Estimates from a network trained on simulations for real and hypothetical materials (not calculations).

| crystal | space group | functional | bare intraband plasma frequency ħω_p [eV] |
|---|---|---|---|
| Sr2Hf2Ni | Amm2, orthorhombic | ML-r²SCAN | 2.40 |
| Ca2Sc2Pt3 | R-3m, rhombohedral | ML-r²SCAN | 3.49 |
| Y5ScRu6 | Immm, orthorhombic | ML-r²SCAN | 6.24 |
| Sc3O2S2 | C2/m | ML-r²SCAN | 2.62 |
| BaLa2HfP4 | P2/m, monoclinic | ML-r²SCAN | 1.41 |
| ScTaZn3Cr4C3 | P4/mmm, tetragonal | ML-r²SCAN | 1.80 |
| Y4Rh2Au | R-3m, rhombohedral | ML-r²SCAN | 4.17 |
| Sm3ThN4 | I4/mmm, tetragonal | ML-r²SCAN | 4.48 |
| TiPt4Ga3 | P4/mmm, tetragonal | ML-r²SCAN | 4.72 |
| Y2SiNi7Pt8 | C2/m | ML-r²SCAN | 3.22 |
| La4Mg4Cu3Au3 | F-43m, cubic | ML-r²SCAN | 2.52 |
| ZnIn4Cu3Au4 | Cm, monoclinic | ML-r²SCAN | 6.72 |
| Ca2Ni3PtBi4 | P-4m2, tetragonal | ML-r²SCAN | 3.89 |
| SrCa2Au3 | P4/mmm, tetragonal | ML-r²SCAN | 5.95 |
| ZrTa2Ru2 | Cmcm | ML-r²SCAN | 4.19 |
| CaPt2Al9 | Pmn21, orthorhombic | ML-r²SCAN | 3.64 |